# ML estimates for real and hypothetical materials (not calculations)

ML-r2SCAN meta-GGA run on Mg₃NiPd₂Ga₃ intermetallic (space group P6̄2m) finished: free-carrier plasma frequency = 5.37 eV
ML-r2SCAN meta-GGA run on Mg₈PtSn₂ intermetallic (space group P4/nbm) finished: free-carrier plasma frequency = 4.24 eV
ML-r2SCAN meta-GGA run on Y2AsSe (space group R-3m) finished: free-carrier plasma frequency = 4.76 eV
ML-r2SCAN, from the Fermi surface run on PtIn₂ intermetallic (space group Cmce) finished: average Drude plasma frequency = 5.77 eV
ML-r2SCAN meta-GGA run on TaWMn₄ intermetallic (space group P3̄m1) finished: free-carrier plasma frequency = 1.56 eV
ML-r2SCAN meta-GGA run on Sc₂Co₃Pd intermetallic (space group P4/mmm) finished: free-carrier plasma frequency = 3.60 eV
ML-r2SCAN meta-GGA run on CuAuAl₄ intermetallic (space group P4/mmm) finished: free-carrier plasma frequency = 7.13 eV
ML-r2SCAN meta-GGA run on CeTa3Ga2Ni9Ge6 (space group Cm) finished: free-carrier plasma frequency = 1.72 eV
ML-r2SCAN+rVV10 run on strontium rhodium antimonide (Sr₆RhSb₂) (space group C2/c) finished: free-carrier plasma frequency = 1.23 eV
ML-r2SCAN+rVV10 run on copper aluminum arsenide (Cu₃AlAs₂) (space group Cm) finished: free-carrier plasma frequency = 2.28 eV
ML-r2SCAN, from the Fermi surface run on Si₁₀Sn₂Pt₉Rh₁₅ (space group Cm) finished: average Drude plasma frequency = 2.74 eV
ML-r2SCAN meta-GGA run on Ti6IrZn (space group Amm2) finished: free-carrier plasma frequency = 1.96 eV